Predictions of a model fitted to DFT for possibly hypothetical materials:

[ML-r2SCAN+rVV10] a-SnInSiOx (Sn:In:Si = 46:31:23) (remark: a learned potential made the glass): ΔE_f = -2.02 eV/atom
[ML-r2SCAN+rVV10] a-Se–S (72 at.% Se and 28 at.% S) (remark: a learned potential made the glass): ΔE_f = 0.10 eV/atom
[ML-r2SCAN+rVV10] a-In–Te–Se (8 at.% In, 28 at.% Te and 64 at.% Se) (remark: a learned potential made the glass): ΔE_f = -0.04 eV/atom
[ML-r2SCAN+rVV10] amorphous Ge61Bi39 oxide (remark: a learned potential made the glass): ΔE_f = -1.59 eV/atom
[ML-r2SCAN+rVV10] a-HfAlLaOx (Hf:Al:La = 54:35:11) (remark: a learned potential made the glass): ΔE_f = -3.59 eV/atom
[ML-r2SCAN+rVV10] a-Sr–Ge–Se (37 at.% Sr, 16 at.% Ge and 47 at.% Se) (remark: a learned potential made the glass): ΔE_f = -1.35 eV/atom
[ML-r2SCAN+rVV10] a-LaSiWOx (La:Si:W = 51:42:7) (remark: a learned potential made the glass): ΔE_f = -3.38 eV/atom
[ML-r2SCAN+rVV10] amorphous Si76B24 oxynitride with 52% N (remark: a learned potential made the glass): ΔE_f = -1.80 eV/atom
[ML-r2SCAN+rVV10] amorphous Sn87Si9In4 oxide (remark: a learned potential made the glass): ΔE_f = -1.82 eV/atom
[ML-r2SCAN+rVV10] amorphous Sb16Ga11Te66Se7 (remark: a learned potential made the glass): ΔE_f = -0.07 eV/atom
[ML-r2SCAN+rVV10] amorphous Ge53Te18Se29 (remark: a learned potential made the glass): ΔE_f = -0.02 eV/atom
[ML-r2SCAN+rVV10] amorphous Sb35Te53Se12 (remark: a learned potential made the glass): ΔE_f = -0.02 eV/atom
[ML-r2SCAN+rVV10] a-In–Ge–Sb–Se (15 at.% In, 13 at.% Ge, 7 at.% Sb and 65 at.% Se) (remark: a learned potential made the glass): ΔE_f = -0.32 eV/atom
[ML-r2SCAN+rVV10] a-Ga–Sb–Se (15 at.% Ga, 40 at.% Sb and 45 at.% Se) (remark: a learned potential made the glass): ΔE_f = -0.25 eV/atom
[ML-r2SCAN+rVV10] amorphous tin silicon oxide (Sn0.83Si0.17O2) (remark: a learned potential made the glass): ΔE_f = -1.90 eV/atom
[ML-r2SCAN+rVV10] a-Si-Al-B-O-N (cation ratio Si:Al:B = 59:22:19, N/(N+O) = 0.3) (remark: a learned potential made the glass): ΔE_f = -2.29 eV/atom
[ML-r2SCAN+rVV10] a-Ag–Te (22 at.% Ag and 78 at.% Te) (remark: a learned potential made the glass): ΔE_f = 0.07 eV/atom
[ML-r2SCAN+rVV10] a-Ge–Si–Te (10 at.% Ge, 41 at.% Si and 49 at.% Te) (remark: a learned potential made the glass): ΔE_f = 0.07 eV/atom
[ML-r2SCAN+rVV10] a-Si0.744C0.192N0.064:H (22 at.% H, mass density 2.418 g cm⁻³) (remark: a learned potential made the glass): ΔE_f = 0.09 eV/atom
[ML-r2SCAN+rVV10] amorphous In61Co39 oxide (remark: a learned potential made the glass): ΔE_f = -1.76 eV/atom
[ML-r2SCAN+rVV10] Y–Si metallic glass (74 at.% Y and 26 at.% Si, mass density 2.180 g cm⁻³) (remark: a learned potential made the glass): ΔE_f = -0.33 eV/atom
[ML-r2SCAN meta-GGA] amorphous Cu78P22 (remark: a learned potential made the glass): ΔE_f = 0.01 eV/atom
[ML-r2SCAN+rVV10] a-AlSiHfOx (Al:Si:Hf = 66:24:10) (remark: a learned potential made the glass): ΔE_f = -3.19 eV/atom
[ML-r2SCAN+rVV10] a-BTaOx (B:Ta = 67:33) (remark: a learned potential made the glass): ΔE_f = -2.69 eV/atom